Machine-learning estimates for known or invented materials

compound & symmetry & functional & largest clamped film e31f [C/m²] \\
\hline
LiAlSiO$_{4}$ & Pna2$_{1}$ & ML-r2SCAN meta-GGA & 0.37 \\
CaCdZnSb$_{2}$ & P3m1 & ML-r²SCAN+rVV10 and r²SCAN & 0.80 \\
Ho$_{2}$V$_{2}$O$_{7}$ & P1 & ML-r²SCAN+U and HSE06 & 0.95 \\
Zn$_{3}$In$_{2}$Se$_{6}$ & R3 & ML-r²SCAN+rVV10 and r²SCAN & 0.193 \\
Li2SnGeO4 & I-42m & ML-r2SCAN meta-GGA & 1.64 \\
GeAsP & C2 & ML-r2SCAN meta-GGA & 0.215 \\
Ag$_{3}$VO$_{2}$Te$_{2}$ & Cmm2 & ML-r²SCAN+rVV10 and r²SCAN & 0.37 \\
AgMgAsS$_{3}$ & Cc & ML-r2SCAN meta-GGA & 0.319 \\
Tl$_{2}$PbZrSe$_{4}$ & I$\bar{4}$2m & ML-r²SCAN+rVV10 and r²SCAN & 0.64 \\
Ca$_{2}$AsN$_{3}$ & Cmc2$_{1}$ & ML-r2SCAN meta-GGA & 1.71 \\
Cu2BAlSe4 & I-4 & ML-r2SCAN meta-GGA & 0.149 \\
Li$_{4}$Hf$_{2}$Ag$_{3}$F$_{15}$ & P1 & ML-r2SCAN meta-GGA & 0.40 \\
LaSeTlO$_{6}$ & P312 & ML-PBEsol+U & 0.61 \\
Ga$_{2}$CO$_{5}$ & Cmc2$_{1}$ & ML-r2SCAN meta-GGA & 0.68 \\
Sr$_{2}$ZnGe$_{2}$O$_{7}$ melilite & - & ML-r2SCAN meta-GGA & 0.150 \\
LiNH$_{2}$ & I$\bar{4}$ & ML-r2SCAN meta-GGA & 0.187 \\
NdYB$_{2}$N$_{4}$ & P1 & ML-r2SCAN meta-GGA & 1.36 \\
In$_{2}$AlF$_{9}$ & P321 & ML-r2SCAN meta-GGA & 0.321 \\
MgCdS$_{2}$ & R32 & ML-r2SCAN meta-GGA & 0.43 \\
Al$_{2}$TeSe$_{2}$ & I4$_{1}$md & ML-r²SCAN+rVV10 and r²SCAN & 0.122 \\
Ag$_{2}$HgSiO$_{2}$S$_{2}$ & C2 & ML-r2SCAN meta-GGA & 0.81 \\
ScGaTe$_{3}$ & Cc & ML-r²SCAN+rVV10 and r²SCAN & 0.231 \\
Cs$_{2}$SrSiO$_{4}$ & P3$_{1}$21 & ML-r2SCAN meta-GGA & 0.098 \\
Ca$_{2}$La$_{2}$MgSn$_{3}$O$_{12}$ & P3m1 & ML-r2SCAN meta-GGA & 0.37 \\